Estimated by a model fitted to DFT

[ML-r²SCAN+rVV10] Rh(001) on a Sr-terminated orthorhombic perovskite-type SrHfO3(101) substrate (remark: this method failed a lab check: a work of adhesion's change between two substrates): work of separation (WoS) = 1.33 J m⁻²
[ML-r²SCAN+rVV10] F-43m ZnTe(100) on an I4_1/amd BaCu2O2(001) substrate: work of interfacial separation = 1.05 J m⁻²
[ML-r²SCAN+rVV10] I4_1/amd Sn(100) on a F-43m AlP(110) substrate (remark: this method failed a lab check: work of separation): work of interfacial separation = 0.72 J m⁻²
[ML-r²SCAN+rVV10] Fd-3m LuIr2(111) on a R-3c InF3(0001) substrate (remark: this method failed a lab check: work of separation): work of interfacial separation = 2.64 J m⁻²
[ML-r²SCAN+rVV10] P-6m2 MoP(10-10) on F-43m TbNiSb(100) (remark: this method failed a lab check: work of separation): work of interfacial separation = 2.47 J m⁻²
[ML-r²SCAN+rVV10] I4/mmm Hf3Te2(001) on a P6_3/mmc Co(0001) substrate: work of interfacial separation = 0.97 J m⁻²
[ML-r²SCAN+rVV10] Pm-3m TbZn(110) on a Cmcm ZrSi2(001) substrate: work of interfacial separation = 2.6 J m⁻²
[ML-r²SCAN+rVV10] P6_3/mmc Zn(0001) on a P-3m1 MgBr2(0001) substrate (remark: this method failed a lab check: work of separation): work of interfacial separation = 0.27 J m⁻²
[ML-r²SCAN+rVV10] Fm-3m LaP(100) on a Fd-3m C(110) substrate: work of interfacial separation = 1.86 J m⁻²
[ML-r²SCAN+rVV10] Fm-3m LiI(110) on a P4_12_12 SiO2(100) substrate: work of interfacial separation = 1.21 J m⁻²
[ML-r²SCAN+rVV10] Al(111) on a matlockite-type BiOCl(001) substrate (remark: this method failed a lab check: a work of adhesion's change between two substrates): work of separation (WoS) = 0.32 J m⁻²
[ML-r²SCAN+rVV10] P4/nmm SmSF(001) on a C2/c SrAl4O7(110) substrate: work of interfacial separation = 1.14 J m⁻²